Surrogate-model predictions

Calculations on a Cu_i interstitial paired with interstitial F in monoclinic HfO2 with ML-estimated HSE06 yield a binding energy when E_F lies at mid-gap of 0.64 eV.